Values estimated by a neural network for possibly hypothetical materials

| formula | functional | remark | VBO (film relative to the substrate) [eV] |
|---|---|---|---|
| I4/mmm K2HgO2(001) on P-3m1 La2O3(0001) | ML-r²SCAN+rVV10 with HSE06 band edges | - | 1.10 |
| Ia-3 dysprosium oxide (110) on top of Fm-3m barium sulfide (100) | ML-r²SCAN+rVV10 with HSE06 band edges | 4f levels left out | -1.30 |
| F-43m AlAs(110) on R-3m RbYS2(10-14) | ML-r²SCAN+rVV10 with HSE06 band edges | - | 1.06 |
| Pmn21 Te2SO7(010) on top of Fm-3m strontium oxide (100) | ML-r²SCAN+rVV10 with HSE06 band edges | - | -3.46 |
| F-43m YNiSb(110) on top of P4/ncc tristrontium silicate (101) | ML-r²SCAN+rVV10 with HSE06 band edges | - | 3.53 |
| P21/m PbTi3O7(101) on top of Pm-3m strontium titanate (100) | ML-r²SCAN+rVV10 with HSE06 band edges | - | 0.50 |
| P63mc cadmium sulfide (10-10) on top of I4/mcm strontium disulfide (112) | ML-r²SCAN+rVV10 with HSE06 band edges | - | -1.14 |
| P63/mmc MoS2(0001) on F-43m InP(111)A, fit 3 | ML-r²SCAN+rVV10 with HSE06 band edges | - | -0.68 |
| P-3m1 zirconium disulfide (0001) on top of C2/c bismuth vanadate (010) | ML-r²SCAN+rVV10 with HSE06 band edges | - | 0.99 |
| P-62m CaAgP(0001) on top of P-4m2 InGaSb2(001) [zincblende (100)] | ML-r²SCAN+rVV10 with HSE06 band edges | - | 0.38 |
| F-43m NbRuSb(110) on F-43m HfPdSn(110) | ML-r²SCAN+rVV10 with HSE06 band edges | - | -0.29 |
| P63/mmc molybdenum disulfide (0001) on top of Pm-3m barium stannate (100) | ML-r²SCAN+rVV10 with HSE06 band edges | - | 0.89 |
| P-6m2 gallium selenide (0001) on top of P-3m1 SrMg2As2(10-11) | ML-r²SCAN+rVV10 with HSE06 band edges | - | -1.40 |
| P4/nmm lanthanum fluorosulfide (001) on top of I4/mmm Ba2ZnN2(001), fit 2 | ML-r²SCAN+rVV10 with HSE06 band edges | - | -2.31 |
| P4/nmm tungsten trioxide (001) on top of R-3m magnesium cyanamide (01-12) | ML-r²SCAN+rVV10 with HSE06 band edges | - | -1.89 |
| Fm-3m calcium oxide (100) on top of P-43m copper tantalum telluride (110) | ML-r²SCAN+rVV10 with HSE06 band edges | - | -1.66 |
| Fm-3m calcium telluride (100) on top of P42/mnm zinc antimonate (100), fit 2 | ML-r²SCAN+rVV10 with HSE06 band edges | - | 2.97 |
| Pnma strontium stannate (001) on top of P-3m1 SrMg2As2(10-11) | ML-r²SCAN+rVV10 with HSE06 band edges | - | -3.11 |
| R-3m Ba3Nb2O8(01-15) on top of Fd-3m zinc aluminate (110) | ML-r²SCAN+rVV10 with HSE06 band edges | - | -0.30 |
| C2/c zinc metasilicate (110) on top of F-43m zinc selenide (110) | ML-r²SCAN+rVV10 with HSE06 band edges | - | -2.53 |
| Ia-3 silver hexafluoroantimonate (100) on top of Pnma bismuth sulfide (100) | ML-r²SCAN+rVV10 with HSE06 band edges | - | -1.55 |
| Fm-3m calcium fluoride (111) on top of Imma silicon triboride (110) | ML-r²SCAN+rVV10 with HSE06 band edges | - | -5.67 |
| Pnma dicalcium silicide (011) on top of P63/mmc molybdenum ditelluride (0001) | ML-r²SCAN+rVV10 with HSE06 band edges | - | 0.87 |
| R-3c indium borate (10-11) on top of Pn-3m cuprous oxide (110), fit 2 | ML-r²SCAN+rVV10 with HSE06 band edges | - | -2.88 |
| Cmcm tin selenide (010) on top of I-4 CZTS(100) | ML-r²SCAN+rVV10 with HSE06 band edges | - | 1.06 |
| P4mm barium titanate (110) on top of P4/mmm thallium tetrafluoroaluminate (001) | ML-r²SCAN+rVV10 with HSE06 band edges | - | 0.34 |
| Fm-3m Cs2PbCl6(100) on Fm-3m MgSe(100) | ML-r²SCAN+rVV10 with HSE06 band edges | - | -2.12 |
| Fm-3m CaF2(110) on P63/mmc InSe(0001) | ML-r²SCAN+rVV10 with HSE06 band edges | - | -3.18 |
| P63/mmc InSe(0001) on Fd-3m Si(100), fit 3 | ML-r²SCAN+rVV10 with HSE06 band edges | - | -0.02 |
| Pm-3m lanthanum aluminate (110) on top of P42/mnm tin dioxide (101), fit 2 | ML-r²SCAN+rVV10 with HSE06 band edges | - | 0.13 |
| R-3m strontium cyanamide (11-20) on top of Pnma lanthanum scandate (100) | ML-r²SCAN+rVV10 with HSE06 band edges | - | 0.82 |
| P4/nmm Bi2OS2(001) on top of I-42d copper gallium sulfide (110) | ML-r²SCAN+rVV10 with HSE06 band edges | - | -0.37 |